Predictions of a model fitted to DFT for real and hypothetical materials (not first-principles results):

[ML-r2SCAN] tetragonal BIrSb (P4/nmm), pair of Ir_B and B_Ir antisite defects, charge: 0: energy to exchange two nearby atoms = 2.19 eV
[ML-r2SCAN+rVV10] Rh(001) on Ti-ended Ti5Si3(0001) (Mn5Si3 structure) (remark: this method failed a lab check): work of separation = 5.42 J/m²
[ML-r2SCAN+rVV10] amorphous In28Sb15Te57 (remark: a learned potential made the glass): density = 5.79 g/cm³
[ML-r2SCAN+rVV10] NbAs2(20-1) (C2/m)/Te2SO7(010) (Pmn21) interface (remark: this method failed a lab check): work of separation = 0.20 J/m²
[ML-r2SCAN] tetragonal La7Zn10Cu9Rh3 (P4/mmm): formation energy = -0.34 eV per atom
[ML-HSE06 with spin-orbit coupling where it matters, averaged at 300 K, over all directions] monoclinic Ga5RhSi3O15 (P21/m), carriers: both: mean hole mass in HSE06 = 7.7 mₑ
[ML-HSE06 + SOC] junction between AlAsP (P fraction 0.9375) and InAlP (In fraction 0.25) on GaAs(001) (remark: this method failed a lab check): hole barrier from the first layer into the second = -0.04 eV
[ML-r2SCAN+U] triclinic CaTi4O8(011) (P-1), from the bulk band edges: ionization potential = 4.75 eV
[ML-r2SCAN] amorphous 71.5SiO2–11.7B2O3–16.8GeO2 (mol%) (remark: a learned potential made the glass): static dielectric constant = 3.94
[an ML model of a dielectric-dependent hybrid + SOC] junction between Sr0.5Pb0.5Zr0.75Ti0.25O3 and Sr0.5Pb0.5SnO3 on BaSnO3(001) (remark: this method failed a lab check): electron barrier from the first layer into the second = -0.85 eV
[ML-HSE06] monoclinic AsZn2N3 (Cc): electronic permittivity = 5.29
[an ML model of a learned potential] amorphous 70.4Al2O3–9.3Y2O3–14.8SiO2–5.6Sc2O3 (mol%): density = 3.20 g/cm³
[ML-r2SCAN] tetragonal Hf3Sc4Al3W14C18 (I4/mmm): plasma frequency = 3.03 eV
[ML-r2SCAN] Sc10TaMnGa2Ni (P4/mmm): predicted band gap = 0.00 eV
[an ML model of the study of a defect (r2SCAN, against HSE06's band edges, with one trapped carrier's self-interaction removed)] rhombohedral ZnSiO3 (R-3), Na at an interstitial site (Na_i) (remark: further charges may be stable): defect's formation energy in mid-gap, under the growth that favours it = 2.69 eV
[ML-r2SCAN] orthorhombic La6CuAu5 (Immm): plasma frequency = 4.49 eV
[ML-r2SCAN] rhombohedral Ca4TaAl4Sb3O20(01-12) (R-3), from the bulk band edges: ionization potential = 7.03 eV
[ML-HSE06 + SOC] junction between GaAs and AlAsP (P fraction 0.6875) on GaP(001) (remark: this method failed a lab check): electron barrier from the first layer into the second = -0.53 eV
[ML-r2SCAN+rVV10] P4mm BaTiO3(100) on F-43m BN(100) (remark: this method failed a lab check): work of separation = 2.93 J/m²
[ML-r2SCAN+rVV10 with HSE06 band edges] Ag2GeS3(100) (Cmc21) with a LiO(0001) (P63/mmc) overlayer: valence offset (film less substrate) = 0.75 eV
[ML-r2SCAN+rVV10 with HSE06 band edges] PbWO4(001)–TiN(001) interface: electron barrier = 0.64 eV
[ML-HSE06] monoclinic Ba2NiUO6 (P21/c): electronic permittivity = 4.28
[ML-HSE06] orthorhombic NaBi(CO3)2 (Pmc21): electronic permittivity = 3.15
[ML-r2SCAN+U] cubic MnAl2O4(100) (Fd-3m): surface energy = 1.57 J/m²